Values estimated by a neural network for real and hypothetical materials (not simulated directly).

SnSe2 (C2/m, #12), neutral Se vacancy (V(Se)), Se-rich; ML-r2SCAN+rVV10; defect formation energy 1.4 eV
Y4NiGe8 (Pmm2, #25), neutral Ni vacancy (V(Ni)), Ni-rich; ML-r2SCAN; defect formation energy 1.4 eV
Ga4C13O12S4 (P-1, #2), neutral O vacancy (V(O)), O-rich; ML-r2SCAN+rVV10; defect formation energy 4.6 eV
Mg2TiO4 (P4122, #91), neutral O vacancy (V(O)), O-rich; ML-r2SCAN; defect formation energy 6.6 eV
AcCuO3 (P21/c, #14), neutral O vacancy (V(O)), O-rich; ML-r2SCAN+U; defect formation energy 1.6 eV
Rh3PbGe2 (P6/mmm), neutral Ge vacancy, Ge-rich; ML-r2SCAN; defect formation energy 2.1 eV
NaCu2VO4 (C2/c, #15), neutral O vacancy (Vac(O)), O-rich; ML-HSE06; defect formation energy 4.3 eV
V2IrC (P63/mmc, #194), neutral vanadium vacancy (Vac(V)), V-rich; ML-r2SCAN; defect formation energy 3.7 eV
Sc2MgSnN (P4/mmm), neutral N vacancy, N-rich; ML-r2SCAN; defect formation energy 4.1 eV
In4WO5 (P2, #3), neutral O vacancy (V(O)), O-rich; ML-r2SCAN; defect formation energy 4.1 eV
Bi2In4O9 (Pbam), neutral In vacancy, In-rich; ML-r2SCAN; defect formation energy 7.8 eV
NdVO4 (I41/amd), neutral O vacancy, O-rich; ML-r2SCAN; defect formation energy 5.8 eV
Mg2Ag4Sn6Te3Se9 (P1), neutral Te vacancy, Te-rich; ML-r2SCAN+rVV10; defect formation energy 1.3 eV
RuTi17N18 (P4/mmm, #123), neutral N vacancy (V(N)), N-rich; ML-r2SCAN; defect formation energy 0.3 eV
BaCuCrS3 (P21/m, #11), neutral S vacancy (V(S)), S-rich; ML-r2SCAN; defect formation energy 2.9 eV
Al2Ti6N7 (P-3m1), neutral Ti vacancy, Ti-rich; ML-r2SCAN; defect formation energy 2.4 eV